# Surrogate-model predictions for materials that may not exist

At the ML-r2SCAN level, amorphous SiO2/HfO2 with a mixed-oxide dipole layer (50% Be, 50% Ce) (remark: a learned potential made the glass; this method failed a lab check; the HfO2 is largely crystalline) shows a threshold shift of -0.32 V.

At the ML-r2SCAN+rVV10 level, trigonal ZrTi4B3N8 [#156] shows a shear modulus of 170 GPa.

At the ML-r2SCAN level, crystalline Mo3ScN4 on amorphous ZrO2 (remark: a learned potential made the glass; this method failed a lab check) shows an effective work function of 3.7 eV.

At the ML-r2SCAN level, an AuMo/a-ZrO2 gate stack (remark: a learned potential made the glass; this method failed a lab check) shows an effective work function of 4.4 eV.